Surrogate-model predictions

crystal, space group, case, functional, remark, result
3C-SiC, -, Pt substituting for Si beside a B_Si substitution, ML-predicted HSE06, shallow levels aren't counted, transition level above valence band (0/-1) 0.8 eV
rutile SnO2, P42/mnm, Sc occupying one Sn site in the first coordination shell of the S-on-O substitution, ML-estimated HSE06, shallow levels aren't counted, +3/+1 thermodynamic level (from VBM) 1.38 eV